Q: What does ML-DFT-r2SCAN give for monoclinic K2TcI4Cl2 (space group C2/m, no. 12)?
A: The r2SCAN high-frequency relative permittivity is 4.5.